Surrogate-model predictions

According to surrogate r2SCAN+rVV10, WC-type MoP (10-10) on an orthorhombic CoGe2 (110) substrate has a work of separation of 2.6 J/m².

According to surrogate r2SCAN+rVV10, tetragonal Ti5Se4 (100) on a cubic Fe (110) substrate has a work of separation of 2.3 J/m².

At the surrogate r2SCAN+rVV10 level, pyrite-type PdSb2 (100) on a cubic TiW (100) [bcc (100)] substrate shows a work of separation of 2.9 J/m².

According to surrogate r2SCAN+rVV10, cubic ScAl3 (100) on a hexagonal AuSn (10-11) substrate has a work of separation of 2.3 J/m².

At the surrogate r2SCAN+rVV10 level, cubic CoAl (111) on an orthorhombic HfTe5 (010) substrate shows a work of separation of 1.9 J/m².

According to surrogate r2SCAN+rVV10, Cu3Au-type PaIr3 (110) on a hexagonal InGaO3 (11-20) substrate (remark: this method failed a lab check: work of separation) has a work of separation of 3 J/m².

At the surrogate r2SCAN+rVV10 level, P-3m1 HfSe2(0001) on F-43m BP(100) shows a work of separation of 0.2 J/m².

According to surrogate r2SCAN+rVV10, rutile-type GeO2 (100) covered by Sr (001) (remark: this method failed a lab check: a work of adhesion's change between two substrates) has a work of separation of 2.4 J/m².

According to surrogate r2SCAN+rVV10, orthorhombic SrNbO3 (010) on a cubic SrPd2 (100) substrate has a work of separation of 2.1 J/m².

At the surrogate r2SCAN+rVV10 level, body-centered tetragonal In (101) on a hexagonal perovskite Ba5Ta4O15 (0001) substrate (remark: this method failed a lab check: work of separation) shows a work of separation of 0.5 J/m².

At the surrogate r2SCAN+rVV10 level, B20 PdGa (100) on a monoclinic Ta2Se3 (10-1) substrate shows a work of separation of 0.8 J/m².

At the surrogate r2SCAN+rVV10 level, rhombohedral Ni3Se2 (10-11) on a monoclinic Hf2Te (001) substrate shows a work of separation of 1.1 J/m².

According to surrogate r2SCAN+rVV10, Zr-terminated Zr2SnC (0001) covered by Cu (111) (remark: this method has passed no lab check, and failed one on pairs that react) has a work of separation of 3.8 J/m².

At the surrogate r2SCAN+rVV10 level, N-terminated Ta2N (0001) covered by Ca (111) (remark: this method has passed no lab check, and failed one on pairs that react) shows a work of separation of 2.6 J/m².

According to surrogate r2SCAN+rVV10, tetragonal TiAl3 (112) on a cubic Co2MnSi (111) substrate has a work of separation of 4 J/m².

At the surrogate r2SCAN+rVV10 level, P-42m AgIn5Se8(001) on F-43m SiGe(110) shows a work of separation of 0.6 J/m².

At the surrogate r2SCAN+rVV10 level, MoC (10−11) covered by Pb (001) (remark: this method has passed no lab check, and failed one on pairs that react) shows a work of separation of 1.8 J/m².

According to surrogate r2SCAN+rVV10, Ruddlesden-Popper Ba2ZrS4 (001) on a cubic NaF (100) substrate has a work of separation of 0.3 J/m².

At the surrogate r2SCAN+rVV10 level, Cmcm TaB(010) on Fm-3m Rb2S(110) (remark: this method failed a lab check: work of separation) shows a work of separation of 1 J/m².

At the surrogate r2SCAN+rVV10 level, Pm-3m BaSnO3(110) on P-4m2 AlInAs2(100) [zincblende (110)] shows a work of separation of 1.9 J/m².

At the surrogate r2SCAN+rVV10 level, cubic KZnF3 (100) on a cubic GaAs (100) substrate shows a work of separation of 0.9 J/m².

At the surrogate r2SCAN+rVV10 level, antifluorite Be2C (111) on a rhombohedral TlErS2 (0001) substrate shows a work of separation of 0.3 J/m².

At the surrogate r2SCAN+rVV10 level, TaN (11-20) (P-62m) on an antiperovskite Na3OCl (100) substrate (remark: this method failed a lab check: work of separation) shows a work of separation of 1.3 J/m².

At the surrogate r2SCAN+rVV10 level, cubic HoTl (100) on an orthorhombic TaVO5 (100) substrate (remark: this method failed a lab check: work of separation) shows a work of separation of 2.6 J/m².

At the surrogate r2SCAN+rVV10 level, hexagonal Re (0001) on a tetragonal W5Si3 (101) substrate shows a work of separation of 5.1 J/m².

According to surrogate r2SCAN+rVV10, cubic FeSi (110) on a SiC (100) (F-43m) substrate has a work of separation of 4.8 J/m².

According to surrogate r2SCAN+rVV10, I4/mcm Ta2Ni(211) on Fm-3m Ca(110) has a work of separation of 2.2 J/m².

According to surrogate r2SCAN+rVV10, antiperovskite Ti3AlN (100) on an orthorhombic CrB (111) substrate has a work of separation of 3.9 J/m².

At the surrogate r2SCAN+rVV10 level, Pnma Ir2Si(001) on Amm2 BaTiO3(100) (remark: this method failed a lab check: work of separation) shows a work of separation of 1.6 J/m².

According to surrogate r2SCAN+rVV10, rhombohedral TiNb3O6 (10-11) on a CsCl-type TlCl (110) substrate has a work of separation of 0.9 J/m².

At the surrogate r2SCAN+rVV10 level, cubic ScAl3 (111) on a cubic Co2MnGa (110) substrate shows a work of separation of 3.5 J/m².

At the surrogate r2SCAN+rVV10 level, cubic ZrRu (100) on a hexagonal Hf2S (10-12) substrate shows a work of separation of 4.9 J/m².